These calculated values have been blurred a little, so none is exact

Compound	Space group	Case	Theory	Result
monoclinic HfO2	P21/c	pair made of a F substitutional on O and an In substitutional on Hf	approximate hybrid DFT (HSE06)	(+1/0) thermodynamic transition level above the valence band edge 0.13 eV
α-Al2O3	R-3c	pair made of a Zn substitutional on Al and a Zn substitutional on Al	approximate hybrid DFT (HSE06)	(0/-1) thermodynamic transition level above the valence band edge 1.22 eV